Surrogate-model predictions

baddeleyite-type HfO2, F-Li pair (F_i–Li_i)
functional: ML-HSE06
remark: shallow levels aren't counted
charge-state transition level (+1/0) referenced to the VBM: 1.04 eV

4H-SiC (P63mc), Ga on Si's site next to interstitial N
functional: ML-estimated HSE06
E_b for neutral defects (positive = bound): 1.59 eV